compound  space group  theory  E_form [eV/atom]
TiFe₂Cu₂F₁₅  No. 121  ML-r2SCAN+U  -2.48